Estimates, from a fitted model

# ML-estimated volume per atom [Å³]
NiH4Pb2(ClO2)2: 14.18
NiSiS: 14.12
La4SiO8: 15.43
Cs2AgPd3Cl9: 27.2
PrBaInO4: 15.64
Ta2H6C2S2Cl8O: 19.40
RbH6C6O4Cl: 11.68
BiCa2O2(PO4): 13.91
Zn2TiO(PO4)2: 12.75
BaAlCuSi2O9: 14.07
As4P4H12N2O19: 10.83
FeTeWO6: 13.19
Ag5SnLa: 20.7
K2Al7H5O14: 10.28
Re3S7Br7: 25.8
BaEr2C3O10: 12.44
MgSb: 27.2
ordered Ti1.75Zr0.25N: 12.90
MoNbO4: 11.41
MnNb2V3O16: 15.21
TlAlF3: 14.32
CrNdO6Te: 12.88
C6H4FeO3: 12.25
ReGe5H5NClO4: 14.45